Surrogate-model predictions

Formula, Space group, Case, Theory, Result
α-SnO, -, W substituting for Sn paired with interstitial C, estimated HSE06, energy released by the reaction W_Sn(0) + C_i(0) → W_Sn–C_i(0) 0.9 eV
HfSiO4, I41/amd, B on Si's site next to Zn on Hf's site, surrogate HSE06, "complex binding energy, B_Si(-1) + Zn_Hf(-1) → B_Si–Zn_Hf(-2) 0.32 eV"